# Output of a DFT surrogate for known or invented materials (not simulated directly)

We ran ML-DFT (r2SCAN) on a neutral Sr vacancy in Sr5Co (Pnma) (Sr-rich) and found that its formation energy is 0.97 eV. When F-43m CdS(110) on 6H SiC(0001)B is calculated with ML-r2SCAN+rVV10 (remark: this method failed a lab check), the work of separation is 1.73 J m⁻². We ran ML-DFT (r2SCAN) on the (100) surface of Sc5HfZn4 (P4/mmm) and found that its surface energy is 1.59 J m⁻². We ran ML-r2SCAN+rVV10 on amorphous Ge51Te37Sn12 (remark: a learned potential made the glass) and found that its Young's modulus (Y) is 39.3 GPa. We ran ML-r2SCAN with HSE06 band edges on InGaP2(001) with a ZrW2 overlayer (remark: this method failed a lab check) and found that its Schottky barrier to the conduction band is 0.67 eV. When an Y-for-Ca substitution in orthorhombic SnCa2 is calculated with ML-hybrid DFT (HSE06) (remark: further charges may be stable), the transition level ε(+/0) measured from the VBM is 0.40 eV. When the (001) face of VGaP (Pnma, orthorhombic) is calculated with ML-r2SCAN+rVV10, the work function Φ is 4.58 eV. We ran ML-r2SCAN with HSE06 band edges on a Hf-site vacancy in HfO2 (Pca2_1, orthorhombic) (remark: further charges may be stable) and found that its transition level ε(+/0) measured from the VBM is 1.08 eV.